Estimates for ideal, clean interfaces

At the ML-r²SCAN+rVV10 level, Fm-3m TaC(100) on Fm-3m YSb(100) shows a work of separation per unit area of 1.1 J/m^2.

According to ML-r²SCAN+rVV10, Cu₆Sn₅(100) on Cu(110) has a work of separation per unit area of 2.6 J/m^2.

According to ML-r²SCAN+rVV10, Ibam Ti6Ge5(011) on Pm-3m CoGa(110) has a work of separation per unit area of 3.2 J/m^2.

According to ML-r²SCAN+rVV10, P63/mmc Hf(0001) on P-3m1 ZrTe2(0001) has a work of separation per unit area of 1.7 J/m^2.

According to ML-r²SCAN+rVV10, HfIr₃(111) on NbIr(101) has a work of separation per unit area of 5.9 J/m^2.

According to ML-r²SCAN+rVV10, Mo₃Si(110) on MnF₂(100) (remark: this method failed a lab check: work of separation) has a work of separation per unit area of 1.6 J/m^2.

According to ML-r²SCAN+rVV10, MnPS₃(001) on V₂O₅(001) has a work of separation per unit area of 0.2 J/m^2.

At the ML-r²SCAN+rVV10 level, P-4m2 AlGaAs2(100) [zincblende (110)] on Pnnm FeSe2(101) shows a work of separation per unit area of 0.9 J/m^2.